- K3MnCl7 (P4/mbm): ML-hybrid DFT (HSE06) estimated E_g 1.87 eV
- KNa4Cl5 (R-3m): ML-HSEsol estimated E_g 6.50 eV
- K₂SOI₄ (P6₃/mmc): ML-hybrid DFT (HSE06) estimated E_g 2.08 eV
- HgSn₂BaCl₈ (Pmmm): ML-hybrid DFT (HSE06) estimated E_g 2.47 eV
- Zn₂P₂Se₇ (P1): ML-hybrid DFT (HSE06) estimated E_g 2.41 eV
- W₂Ta₂Sc₃RbO₁₆ (C2/m): ML-hybrid DFT (HSE06) estimated E_g 4.68 eV
- RhSbS₃ (Pnma): ML-hybrid DFT (HSE06) estimated E_g 1.18 eV
- VK₃O₄ (I4̄2m): ML-hybrid DFT (HSE06) estimated E_g 5.38 eV
- ZnP₂S₆ (C2/c): ML-hybrid DFT (HSE06) estimated E_g 2.89 eV
- FeLaMg₂O₆ (I4/m): ML-hybrid DFT (HSE06) estimated E_g 2.22 eV
- TaHfCa₄B₅O₁₆ (P1̄): ML-hybrid DFT (HSE06) estimated E_g 5.95 eV
- VSnF₇ (P2₁/m): ML-hybrid DFT (HSE06) estimated E_g 3.42 eV